Machine-learning estimates for possibly hypothetical materials

Formula; Symmetry; Case; Method; Remark; Result
(001) orthorhombic Mo-Ga compound MoGa2 surface; Pnma, #62; -; an ML model of the study of adsorption in HSE06+D4 (starting from r²SCAN's structures); -; adsorption energy of O by HSE06+D4 -0.33 eV
amorphous Fe70Si30 oxide; -; -; ML-DFT-r2SCAN; a learned potential made the glass; static dielectric constant 9.8
cubic vanadium iron silicide (VFe64Si63); Pm-3m, #221; -; ML-DFT-r2SCAN; without LO-TO splitting; highest zone-center phonon frequency 481 cm-1
Ca4Mn3O3(BO3)3(CO3); P63; -; ML-r²SCAN+U and HSE06; -; electronic permittivity 3.44
triclinic ordered CuIn0.5Al0.5Se1.5S0.5; P1, #1; -; ML-r²SCAN, quasi-harmonic to first order; -; mean linear thermal expansion at 300 K by r2SCAN 8.7 10⁻⁶/K
Ge/AlP on Si(001); -; -; ML-HSE06 with spin–orbit coupling; this method failed a lab check; electron barrier from the first layer into the second -0.47 eV
tetragonal Nd-Sc-Ti-In compound Nd3Sc5TiIn36; P4bm, #100; -; ML-DFT-r2SCAN; 4f levels left out; predicted band gap 0.00 eV
Ag3Cr on an amorphous Al2O3 substrate; -; -; ML-DFT-r2SCAN; "a learned potential made the glass; this method failed a lab check"; effective work function 4.11 eV
R-3m Ba3As2O8(0001) on top of P-4m2 CdZnTe2(100) [zincblende (110)]; -; -; ML-r²SCAN+rVV10; this method failed a lab check; work of separation 0.22 J/m²
trigonal cesium cerium chloride (Cs2CeCl6); P-3m1, #164; -; ML-r²SCAN and r²SCAN+rVV10; -; electronic permittivity 3.10
P6/mmm TaB2(10-11)/Pmc21 AlInN2(100) [wurtzite (11-20)] contact; -; -; ML-r²SCAN+rVV10 with HSE06 band edges; this method failed a lab check; electron barrier 0.35 eV
In0.6875Ga0.3125As0.375P0.625/In0.875Ga0.125As0.6875P0.3125 heterojunction on GaSb(001); -; -; ML-HSE06 with spin–orbit coupling; this method failed a lab check; hole barrier from the first layer into the second 0.01 eV
KTaO3/AgTaO3 heterojunction on LaScO3(001); -; -; an ML model of a dielectric-dependent hybrid with spin–orbit coupling; this method failed a lab check; hole barrier from the first layer into the second -0.53 eV
monoclinic ordered Y3SiSe0.5S1.5; C2/m, #12; -; ML-r²SCAN+D3; -; predicted band gap 0.00 eV
monoclinic thallium cerium copper sulfide (Tl2CeCu2S4); C2/m, #12; substitutional P on the S site (P_S), at the chemical potential limit most favorable to the defect; ML-r²SCAN+rVV10 with HSE06 band edges; further charges may be stable; formation energy with Fermi level in mid gap 1.15 eV
orthorhombic scandium calcium selenide (Sc5CaSe8); Immm, #71; (101) slab; ML-DFT-r2SCAN; -; surface energy 0.52 J/m2